According to ML-r2SCAN+U, Mg14SnVO16 in P4/mmm has a single-crystal elastic constant C12 of 94 GPa.

According to ML-r²SCAN, Nb7B10Ir3 in Fm-3m has a single-crystal elastic constant C12 of 189 GPa.

According to ML-r²SCAN, Ba3In16As2Pd in Amm2 has a single-crystal elastic constant C12 of 32 GPa.

At the ML-r²SCAN level, La3Sc2Fe2P7 in P-3m1 shows a single-crystal elastic constant C12 of 53 GPa.

According to ML-r2SCAN+rVV10, YHg2SnSe4 in I-42m has a single-crystal elastic constant C12 of 39 GPa.

According to ML-r²SCAN, BaAu2GeS4 in C2221 has a single-crystal elastic constant C12 of 30 GPa.

At the ML-r²SCAN level, Zn12CoSi8S7 in Pmmm shows a single-crystal elastic constant C12 of 50 GPa.

According to ML-r2SCAN+rVV10, MgGa2Te4 in I-4 has a single-crystal elastic constant C12 of 22 GPa.

At the ML-r²SCAN level, Ti7FeCu2Pd2 in P21/c shows a single-crystal elastic constant C12 of 108 GPa.

At the ML-r²SCAN level, Ca2AuRu3O8 in R3m shows a single-crystal elastic constant C12 of 133 GPa.

According to ML-r²SCAN, Y3IrIn5 in P-62m has a single-crystal elastic constant C12 of 49 GPa.

According to ML-r²SCAN, Eu8YCu16Sb7S8 in Pm has a single-crystal elastic constant C12 of 43 GPa.

At the ML-r²SCAN level, SrNa3Pd4O12 in Im-3 shows a single-crystal elastic constant C12 of 102 GPa.

According to ML-r²SCAN, PdZn4Au4 in P6/mmm has a single-crystal elastic constant C12 of 126 GPa.

According to ML-r2SCAN+U+rVV10 and HSE06, InCeSbF6 in P3 has a single-crystal elastic constant C12 of 40 GPa.

According to ML-r²SCAN, ScPd2Al in Fm-3m has a single-crystal elastic constant C12 of 123 GPa.